Learned estimates of DFT results for known or invented materials (not calculations).

We ran ML-r²SCAN+rVV10 on Td-WTe2/single-layer MoSi2N4 and found that its rigid work of separation is 0.26 J/m².
When zirconium silicon sulfide/single-layer tungsten diselenide is calculated with ML-r²SCAN+rVV10, the rigid work of separation is 0.31 J/m².